Estimates, from a fitted model

Columns: ML-estimated bandgap [eV]; ML-estimated total thermal conductivity [W/(m K)]
La₃.₂Nd₀.₈MnSe₆O | 1.7, 1.0
Sr₃Zn₂(BrO₂)₂ | 3.7, 1.9
Ag₄.₂₅Cs₀.₇₅IO₆ | 1.5, 0.76
trigonal Rb₂Sn(AsSe₃)₂ (P-3, no. 147) | 1.4, 0.70
Tl2TiSnTe4 | 0.52, 0.41
Sm0.03GaCu2B0.97S4 | 3.2, 2.7
orthorhombic Tb₄GaSbSe₉ (Aea2, no. 41) | 1.6, 0.62
BiOBr₀.₈₆I₀.₁₄ | 2.2, 0.9
P21/c RbSiBiTe4 | 0.9, 0.44
Rb2NaTlCl6 | 3.2, 0.80
InSb₀.₉₆Bi₀.₀₄ | 0.17, 6.6
tetragonal In₃CuAs₂S₂ (P-4m2, no. 115) | 0.74, 4.5
orthorhombic Ca₂Pb₀.₉₆Ba₀.₀₄O₄ (Pbam, no. 55) | 2.9, 3.0
P3O6Br | 5.6, 2.9
AuP₂ | 1.0, 2.7
CsCdI3 | 3.3, 0.34